Q: What does ML-r2SCAN+rVV10 with HSE06 band edges give for Ru(0001) [P6₃/mmc] on top of SrTiO₃(110) [Pm3̄m] (remark: this method failed a lab check)?
A: The electron injection barrier is 0.20 eV.

Q: What does ML-r2SCAN+rVV10 with HSE06 band edges give for Pm-3m YZn(110) on R-3m KLaO2(10-14), fit 3 (remark: this method failed a lab check)?
A: The electron injection barrier is 1.05 eV.

Q: What does ML-r2SCAN+rVV10 with HSE06 band edges give for Ru(101̄1) [P6₃/mmc] on top of Ca₃BiN(110) [Pm3̄m] (remark: this method failed a lab check)?
A: The electron injection barrier is 0.78 eV.

Q: What does ML-r2SCAN+rVV10 with HSE06 band edges give for C2/m Ni3Sn4(001) on Ibam SiS2(100) (remark: this method failed a lab check)?
A: The electron injection barrier is 1.01 eV.

Task: estimate the ML-r2SCAN+rVV10 with HSE06 band edges result for V(110) [Im3̄m] on top of CuScS₂(112̄0) [P3m1] (remark: this method failed a lab check).
Answer: electron injection barrier 0.41 eV

Task: estimate the ML-r2SCAN+rVV10 with HSE06 band edges result for Ta₂N(101̄0) [P3̄1m] on top of HfO₂(001) [P4₂/nmc], fit 2 (remark: this method failed a lab check).
Answer: electron injection barrier 1.82 eV

Q: What does ML-r2SCAN+rVV10 with HSE06 band edges give for P42/mnm MoO2(100) on Fm-3m PbSe(110) (remark: this method failed a lab check)?
A: The electron injection barrier is 0.35 eV.

Task: estimate the ML-r2SCAN+rVV10 with HSE06 band edges result for ZrN(100) [Fm3̄m] on top of PbZrO₃(100) [Pbam] (remark: this method failed a lab check).
Answer: electron injection barrier 0.96 eV

Q: What does ML-r2SCAN+rVV10 with HSE06 band edges give for Fm-3m Rh2P(100) on P-3m1 SrMg2Sb2(0001) (remark: this method failed a lab check)?
A: The electron injection barrier is 0.38 eV.

Task: estimate the ML-r2SCAN+rVV10 with HSE06 band edges result for HfW₂(110) [Fd3̄m] on top of Al₆Ge₅(101̄1) [R3̄c] (remark: this method failed a lab check).
Answer: electron injection barrier 0.51 eV

Task: estimate the ML-r2SCAN+rVV10 with HSE06 band edges result for PtGe₂(101) [Pnnm] on top of KO(010) [Cmce], fit 2 (remark: this method failed a lab check).
Answer: electron injection barrier 2.78 eV

Q: What does ML-r2SCAN+rVV10 with HSE06 band edges give for AuZn(100) [Pm3̄m] on top of MoS₂(0001) [R3m] (remark: this method failed a lab check)?
A: The electron injection barrier is 0.44 eV.

Q: What does ML-r2SCAN+rVV10 with HSE06 band edges give for Ag₂F(011̄1) [P3̄m1] on top of BAs(110) [F4̄3m] (remark: this method failed a lab check)?
A: The electron injection barrier is 1.36 eV.

Q: What does ML-r2SCAN+rVV10 with HSE06 band edges give for Co(101̄1) [P6₃/mmc] on top of CdS(110) [F4̄3m] (remark: this method failed a lab check)?
A: The electron injection barrier is -0.09 eV.

Task: estimate the ML-r2SCAN+rVV10 with HSE06 band edges result for YP(100) [Fm3̄m] on top of Al₅C₃N(0001) [P6₃/mmc] (remark: this method failed a lab check).
Answer: electron injection barrier 1.21 eV

Q: What does ML-r2SCAN+rVV10 with HSE06 band edges give for Ti₂GaN(0001) [P6₃/mmc] on top of GaN(110) [F4̄3m] (remark: this method failed a lab check)?
A: The electron injection barrier is 0.52 eV.

Q: What does ML-r2SCAN+rVV10 with HSE06 band edges give for Fm-3m Ag(111) on F-43m TaRuSb(110) (remark: this method failed a lab check)?
A: The electron injection barrier is 0.67 eV.

Q: What does ML-r2SCAN+rVV10 with HSE06 band edges give for ZrSi(001) [Cmcm] on top of BaTiO₃(112̄0) [R3m] (remark: this method failed a lab check)?
A: The electron injection barrier is 0.21 eV.

Task: estimate the ML-r2SCAN+rVV10 with HSE06 band edges result for Ag(111) [Fm3̄m] on top of GeAsSe(001) [Pnna] (remark: this method failed a lab check).
Answer: electron injection barrier 0.60 eV

Task: estimate the ML-r2SCAN+rVV10 with HSE06 band edges result for WN(101̄2) [P6̄m2] on top of ZnSe(110) [F4̄3m] (remark: this method failed a lab check).
Answer: electron injection barrier 0.59 eV

Task: estimate the ML-r2SCAN+rVV10 with HSE06 band edges result for NiSi(001) [Pnma] on top of InGaAs₂(100) [P4̄m2] [zincblende (110)] (remark: this method failed a lab check).
Answer: electron injection barrier 0.10 eV

Q: What does ML-r2SCAN+rVV10 with HSE06 band edges give for Nb₅N₆(101̄0) [P6₃/mcm] on top of NiSi₃P₄(100) [I4̄2m] (remark: this method failed a lab check)?
A: The electron injection barrier is 0.57 eV.

Q: What does ML-r2SCAN+rVV10 with HSE06 band edges give for RuAl(100) [Pm3̄m] on top of RbCl(100) [Fm3̄m] (remark: this method failed a lab check)?
A: The electron injection barrier is 1.53 eV.

Task: estimate the ML-r2SCAN+rVV10 with HSE06 band edges result for Pt₃Si(110) [C2/m] on top of HgCdTe₂(001) [P4̄m2] [zincblende (100)] (remark: this method failed a lab check).
Answer: electron injection barrier -0.14 eV

Q: What does ML-r2SCAN+rVV10 with HSE06 band edges give for MoP(101̄1) [P6̄m2] on top of LaAlO₃(112̄0) [R3̄c], fit 3 (remark: this method failed a lab check)?
A: The electron injection barrier is 1.45 eV.

Task: estimate the ML-r2SCAN+rVV10 with HSE06 band edges result for TiSi₂(021) [Cmcm] on top of Ba₃V₂O₈(011̄5) [R3̄m] (remark: this method failed a lab check).
Answer: electron injection barrier 0.88 eV

Task: estimate the ML-r2SCAN+rVV10 with HSE06 band edges result for YB₄(100) [P4/mbm] on top of Sc₂Te₃(001) [Fddd] (remark: this method failed a lab check).
Answer: electron injection barrier 0.16 eV

Q: What does ML-r2SCAN+rVV10 with HSE06 band edges give for LiZn(110) [Fd3̄m] on top of GeSe(100) [Pnma] (remark: this method failed a lab check)?
A: The electron injection barrier is 0.50 eV.

Q: What does ML-r2SCAN+rVV10 with HSE06 band edges give for P4/nmm HfSiS(001) on Fd-3m Ge(100) (remark: this method failed a lab check)?
A: The electron injection barrier is 0.73 eV.

Task: estimate the ML-r2SCAN+rVV10 with HSE06 band edges result for TaMoN(001) [P4/nmm] on top of CaF₂(110) [Fm3̄m] (remark: this method failed a lab check).
Answer: electron injection barrier 2.08 eV

Q: What does ML-r2SCAN+rVV10 with HSE06 band edges give for TiN(100) [Fm3̄m] on top of PdF₄(010) [Fdd2] (remark: this method failed a lab check)?
A: The electron injection barrier is 0.86 eV.

Task: estimate the ML-r2SCAN+rVV10 with HSE06 band edges result for Pm-3m HoTl(100) on F-43m InAs(111)A (remark: this method failed a lab check; 4f levels left out).
Answer: electron injection barrier -0.35 eV